Estimates, from a fitted model

Each compound, then its ML-estimated thermal conductivity [W/(m K)]
Cs$_3$Tb$_2$I$_6$Cl$_3$, 0.398
BaLi$_2$Mg$_3$SnSe$_7$, 0.87
YbMn$_2$As$_2$, 4.36
LaCl$_3$O$_9$, 1.78
Li2YScF8, 4.31
ZnSiSb$_2$, 12.8
Yb$_3$Al$_2$Bi$_3$O$_{12}$ [Ia$\bar{3}$d], 2.61
Ag$_{0.15}$Mg$_{0.85}$F$_2$, 4.50